Estimates, from a fitted model

# ML-estimated work function φ [electron volts]; ML-estimated Debye temperature [K]
NdAl1.5Si0.5 3.43 382
CuSr 2.66 173
magnesium hexaboride 4.12 1127
Mn0.62Ta3.38 4.42 277
Sr3AuN3 2.67 270
Cs2W 1.93 77.0
AlSiTe 5.04 248
AsZrSe2F6 5.62 204
Ba3.85Yb0.15As2.6 2.69 169
YTa10W 3.65 259
TmTl3Au 3.76 138
WNi3 4.97 398
Nb0.93Ta0.07C0.91 3.99 747
GdSi2 (P42/mnm) 4.04 339
Rb2LiRh(CN)6 4.72 220
ZrS1.09Se0.91 (P-3m1) 5.33 243
CPd2 4.76 273
Co(BiSe2)2 4.96 164
Sc5Si4C 3.35 564
VSb9O25 6.46 466
SnH5CI2.7N2O0.3 4.87 147
KInSiS4 4.80 221
La0.5Sr0.5MnO3 4.72 492
RbNiP 1.84 224